Estimated by a model fitted to DFT

ML-r2SCAN+rVV10 gives tetragonal Mo2N(101) on top of cubic Pd(100) a work of separation W_sep of 4.66 J/m2.